Surrogate-model predictions

Crystal	Method	Remark	Work of separation [J/m²]
Tm(101̄1)/t-ZrO₂(101)	estimated r2SCAN+rVV10	this method failed a lab check: work of separation	2.47
TiRe(110)/SiC(110) [F4̄3m]	estimated r2SCAN+rVV10	this method failed a lab check: work of separation	5.7
Sr(111) on Ta-ended TaB2(0001) (aluminium diboride structure)	estimated r2SCAN+rVV10	this method has passed no lab check, and failed one on pairs that react	1.99
R-3m HgIn(10-14) on F-43m SiGe(110)	estimated r2SCAN+rVV10	this method failed a lab check: work of separation	1.61
Zn(0001)/CoSi₂(110) stack	estimated r2SCAN+rVV10	this method has passed no lab check, and failed one on pairs that react	2.07
TiAl(101)/YPt₃(100)	estimated r2SCAN+rVV10	-	4.9
PdGa(110)/Cu(110)	estimated r2SCAN+rVV10	-	3.13
RuAl(100)/YTaO₄(010)	estimated r2SCAN+rVV10	this method failed a lab check: work of separation	1.39
TiSi(210)/V₃Sb(100)	estimated r2SCAN+rVV10	-	3.73
Pt(100)/TiSi₂(001) [Fddd]	estimated r2SCAN+rVV10	-	5.15
KSmS₂(101̄4)/InP(100)	estimated r2SCAN+rVV10	-	0.74
R-3m RbLuSe2(0001) on Pnnm CaBr2(010)	estimated r2SCAN+rVV10	-	0.16